Learned estimates of DFT results for possibly hypothetical materials (not first-principles results)

With ML-r²SCAN, we obtain for monoclinic Cu2EuLa2Ca3Se8 (P21) a largest gap in the vibrational density of states (VDOS) of 5 cm-1.